Estimated by a model fitted to DFT

According to ML-r²SCAN+rVV10, ScAlN₂ (010) (Pmc2₁) [wurtzite (10-10)] deposited on TiNiSn (110) (F4̄3m) has a work of separation (WoS) of 2.2 J/m².

At the ML-r²SCAN+rVV10 level, FeRh (100) (Pm3̄m) deposited on Ta₄N₅ (001) (I4/m) shows a work of separation (WoS) of 3.6 J/m².

According to ML-r²SCAN+rVV10, LaSn₃ (111) (Pm3̄m) deposited on Sb (0001) (R3̄m) has a work of separation (WoS) of 0.7 J/m².

According to ML-r²SCAN+rVV10, Y₃Ge₅ (001) (Fdd2) deposited on TbAs (100) (Fm3̄m) has a work of separation (WoS) of 1.2 J/m².

At the ML-r²SCAN+rVV10 level, Nd₂O₂Se (0001) (P3̄m1) deposited on Bi₂O₂S (021) (Pnnm) shows a work of separation (WoS) of 0.8 J/m².

At the ML-r²SCAN+rVV10 level, PtTe₂ (0001) (P3̄m1) deposited on Li₂S (110) (Fm3̄m) (remark: this method failed a lab check: work of separation) shows a work of separation (WoS) of 0.3 J/m².

According to ML-r²SCAN+rVV10, KBr (110) (Fm3̄m) deposited on CaSnO₃ (101̄4) (R3̄) has a work of separation (WoS) of 0.6 J/m².

At the ML-r²SCAN+rVV10 level, Sc₂O₂S (0001) (P6₃/mmc) deposited on OsAs₂ (010) (Pnnm) shows a work of separation (WoS) of 0.4 J/m².

At the ML-r²SCAN+rVV10 level, YB₄ (100) (P4/mbm) deposited on Co (110) (Fm3̄m) shows a work of separation (WoS) of 2.4 J/m².

According to ML-r²SCAN+rVV10, GaN (112̄0) (P6₃mc) deposited on La₂Pd₂O₅ (100) (P4₂/m) has a work of separation (WoS) of 1.4 J/m².

At the ML-r²SCAN+rVV10 level, Ag (110) (Fm3̄m) deposited on Li₂Se (110) (Fm3̄m) (remark: this method failed a lab check: work of separation) shows a work of separation (WoS) of 0.9 J/m².

At the ML-r²SCAN+rVV10 level, Mo₃Te₄ (101̄1) (R3̄) deposited on Ag (111) (Fm3̄m) shows a work of separation (WoS) of 1.1 J/m².

According to ML-r²SCAN+rVV10, ZnS (101̄0) (P6₃mc) deposited on Tm₂O₂S (0001) (P3̄m1) has a work of separation (WoS) of 0.8 J/m².

At the ML-r²SCAN+rVV10 level, Im-3m Li(110) on P213 CoSi(110) shows a work of separation (WoS) of 2.3 J/m².

At the ML-r²SCAN+rVV10 level, Pm-3m ZrRu(100) on Fm-3m GeTe(100) (remark: this method failed a lab check: work of separation) shows a work of separation (WoS) of 3.3 J/m².

At the ML-r²SCAN+rVV10 level, YH₂ (111) (Fm3̄m) deposited on Ag₂GeS₃ (100) (Cmc2₁) (remark: this method failed a lab check: work of separation) shows a work of separation (WoS) of 1.4 J/m².

At the ML-r²SCAN+rVV10 level, P41212 Ti5Si4(100) on R-3m Bi(0001) shows a work of separation (WoS) of 1.4 J/m².

At the ML-r²SCAN+rVV10 level, V₃B₂ (110) (P4/mbm) deposited on ErAs (100) (Fm3̄m) shows a work of separation (WoS) of 2.7 J/m².

At the ML-r²SCAN+rVV10 level, P42/mnm Bi2MgO6(110) on Fm-3m K2PtCl6(110) shows a work of separation (WoS) of 0.4 J/m².

According to ML-r²SCAN+rVV10, TiTc (100) (Pm3̄m) deposited on PdAs₂ (110) (Pa3̄) has a work of separation (WoS) of 3.5 J/m².

According to ML-r²SCAN+rVV10, Mg₂Sn (110) (Fm3̄m) deposited on InOF (011) (Fddd) has a work of separation (WoS) of 1.7 J/m².

At the ML-r²SCAN+rVV10 level, Li (100) (Im3̄m) deposited on NdGa₂ (101̄2) (P6/mmm) shows a work of separation (WoS) of 1.8 J/m².

According to ML-r²SCAN+rVV10, the interface between CoAl (110) and Sr-terminated SrZrO₃ (101) (remark: this method failed a lab check: a work of adhesion's change between two substrates) has an interfacial cleavage energy of 1.2 J/m².

At the ML-r²SCAN+rVV10 level, Fe (110) (Im3̄m) deposited on GaSe (0001) (P6̄m2) (remark: this method failed a lab check: work of separation) shows a work of separation (WoS) of 0.8 J/m².